A fitted model's guesses for known or invented materials (not first-principles results):

We ran ML-HSE06 on tetragonal Fe₅N₃SiSrTi₃ (P4/nmm) and found that its predicted band gap is 0.00 eV.
We ran ML-HSE06 on monoclinic In₂Mg₂Se₅ (Pm) and found that its predicted band gap is 1.39 eV.
We ran ML-HSE06 on orthorhombic Ca₆O₂₃Sr₂Y₈ (Pmm2) and found that its predicted band gap is 4.67 eV.
We ran ML-HSE06+D3 on trigonal C₁₆Fe₄GeHgN₁₆ (P3̄m1) and found that its predicted band gap is 3.30 eV.
We ran ML-HSE06 on Ce2Gd2FeBiN3 (P31m) and found that its predicted band gap is 0.00 eV.
When orthorhombic AsAu₇La₈S₁₅ (Pmc2₁) is calculated with ML-HSE06, the predicted band gap is 1.82 eV.
When K2PtO2 (P-1) is calculated with ML-DD-RSH-CAM with spin-orbit coupling, the predicted band gap is 4.58 eV.
When rhombohedral Cr₃LuMg₂S₈ (R3̄m) is calculated with an ML model of an optimally tuned hybrid with spin-orbit coupling, the predicted band gap is 2.98 eV.